Approximate values from a learned model for materials that may not exist (not first-principles results).

ML-DFT (r2SCAN) run on Rb2GeZnS4 in I-42m finished: clamped-ion permittivity ε_∞ computed with the r2SCAN functional = 4.1
ML-hybrid DFT (HSE06) run on Sb2OSe2 in C2/m finished: clamped-ion dielectric permittivity ε(∞) = 10
ML-DFT (r2SCAN) run on NdBr2Cl in Pm finished: clamped-ion permittivity ε_∞ computed with the r2SCAN functional = 4.0
ML-DFT (r2SCAN) run on ZnTeO3 in P-1 finished: clamped-ion permittivity ε_∞ computed with the r2SCAN functional = 3.9
ML-r²SCAN and HSE06 run on Er3AlVS7 in P63 finished: clamped-ion dielectric permittivity ε(∞) = 6.3
ML-PBEsol+U, on the structure from r²SCAN run on SrSb2Te4 in P21/m finished: clamped-ion dielectric permittivity ε(∞) = 17
ML-hybrid DFT (HSE06) run on AgIn5S8 in F-43m finished: clamped-ion dielectric permittivity ε(∞) = 6.5
ML-hybrid DFT (HSE06) run on La3Lu3Sc2S6O6 in P4mm finished: clamped-ion dielectric permittivity ε(∞) = 5.2
ML-DFT (r2SCAN) run on Li2HfN2 in P-1 finished: clamped-ion permittivity ε_∞ computed with the r2SCAN functional = 6.0
ML-r²SCAN and HSE06 run on Tm2PbCu(NO2)6 in Amm2 finished: clamped-ion dielectric permittivity ε(∞) = 3.3
ML-hybrid DFT (HSE06) run on Ba2Ac6TiPb6O25 in P4/nmm finished: clamped-ion dielectric permittivity ε(∞) = 4.7
ML-r²SCAN and r²SCAN+rVV10 run on Cs2Rb3KBr6 in Amm2 finished: clamped-ion dielectric permittivity ε(∞) = 2.5